Formula  Functional  Remark  Work of separation [J/m²]
Ti2N(101)–Pd(001) interface  ML-r2SCAN+rVV10  this method failed a lab check  4.18
AlPO4(10−12)–Hf(0001) interface  ML-r2SCAN+rVV10  this method failed a lab check  1.83